At the ML-r2SCAN level, SrAg2O2 (I41/amd, No. 141) shows a m_h* (∥ c) of 2.27 m_e.

According to ML-r2SCAN+rVV10, ZrZn4Si3Ag8Te16 (P1, No. 1) has a m_h* (∥ c) of 0.87 m_e.

At the ML-r2SCAN+rVV10 level, YScTl2S2O2 (R-3m, No. 166) shows a m_h* (∥ c) of 0.59 m_e.

According to ML-r2SCAN+rVV10, CsMgSiTe3 (P21/c, No. 14) has a m_h* (∥ c) of 2.09 m_e.

According to ML-r2SCAN, HfO(SO3) (Ima2, No. 46) has a m_h* (∥ c) of 2.84 m_e.

At the ML-r2SCAN level, ordered Mg0.5Hg0.5Ga2S4 (P-4, No. 81) shows a m_h* (∥ c) of 2.33 m_e.

At the ML-r2SCAN+U+rVV10 level, CsKWBrCl5 (P2) shows a m_h* (∥ c) of 6.4 m_e.

According to ML-r2SCAN, GeSn2O4 (P42/mbc, No. 135) has a m_h* (∥ c) of 1.18 m_e.